YCu₅(0001) (P6/mmm) on Cs₂TeCl₆(111) (Fm3̄m) was studied in ML-r²SCAN+rVV10 (remark: this method failed a lab check), where its work of separation equals 0.93 J/m². The neutral Ra vacancy in RaSiS₃ (space group No. 14) (Ra-rich) was studied in ML-r²SCAN+rVV10, where its formation energy equals 7.92 eV.